Estimates, from a fitted model

# ML-estimated c-axis lattice constant [ångströms]; ML-estimated Hill shear modulus [GPa]; ML-estimated thermal conductivity [W/mK]; ML-estimated bulk modulus [GPa]; ML-estimated Debye temperature [K]
Bi₂NiO₆ (P321), 7.84 58 6.6 141 360
PbPdAl (P6̄2c), 6.67 28.2 15 93 202
SrSc₂PbS₅ (P4/mbm), 11.97 36.7 1.3 69 292
SiCrTa (P63/mmc), 5.31 126 6.3 211 446
Hf₂N₀.₆₁₇₅H₀.₀₃₂₅Zr₀.₂₇ (P3̄1m), 5.33 81 17 152 276
Sr3InBiO6 (R-3c), 12.56 48.6 1.1 99 337
BaB₂Ga₂S₇ (R32), 13.90 18.8 1.2 35.0 270
MgNdZr (P6̄2m), 7.12 25.1 6.9 53 225